Surrogate-model predictions

| Crystal | Method | Remark | W_sep [J/m²] |
|---|---|---|---|
| tetragonal Nb5Te4(110) on a TiSi2(111) (Fddd) substrate | ML-estimated r2SCAN+rVV10 | - | 0.95 |
| hexagonal TiB2(0001) on a rutile RuO2(101) substrate | ML-estimated r2SCAN+rVV10 | - | 6.06 |
| rhombohedral BaTiF6(01-12) on a monoclinic HfS3(001) substrate | ML-estimated r2SCAN+rVV10 | - | 0.22 |
| hexagonal Ta2GaC(0001) on a tetragonal HgI2(001) substrate | ML-estimated r2SCAN+rVV10 | this method failed a lab check: work of separation | 1.88 |
| cubic ScAuSn(100) on a rock-salt LiI(100) substrate | ML-estimated r2SCAN+rVV10 | - | 0.43 |
| W(110)/rock salt-structured ZrN(110) | ML-estimated r2SCAN+rVV10 | this method has passed no lab check, and failed one on pairs that react | 4.1 |
| B2 VTc(110) on a cubic RuAl(100) substrate | ML-estimated r2SCAN+rVV10 | - | 5.69 |
| palmierite-type Ba3V2O8(0001) on a hexagonal K3Sb(0001) substrate | ML-estimated r2SCAN+rVV10 | - | 0.93 |
| orthorhombic SiS2(100) on a rhombohedral ZnPdF6(01-12) substrate | ML-estimated r2SCAN+rVV10 | - | 0.2 |
| Im-3m Na(110) on Im-3m Ta(100) | ML-estimated r2SCAN+rVV10 | - | 1.14 |
| cubic PtAl(110) on a monoclinic TiS3(001) substrate | ML-estimated r2SCAN+rVV10 | this method failed a lab check: work of separation | 1.1 |
| TaN(11-20) (P-6m2) on a cubic FeNi3(111) substrate | ML-estimated r2SCAN+rVV10 | - | 3.7 |
| chalcopyrite MgGeP2(101) on a tetragonal AgGaS2(101) substrate | ML-estimated r2SCAN+rVV10 | - | 1.13 |
| tetragonal TaTe4(110) on a cubic SrTiO3(110) substrate | ML-estimated r2SCAN+rVV10 | this method failed a lab check: work of separation | 0.32 |
| hexagonal Pr(0001) on a cubic LaTe(100) substrate | ML-estimated r2SCAN+rVV10 | - | 1.24 |
| monoclinic NbAs2(001) on a rhombohedral RhF3(01-12) substrate | ML-estimated r2SCAN+rVV10 | this method failed a lab check: work of separation | 3 |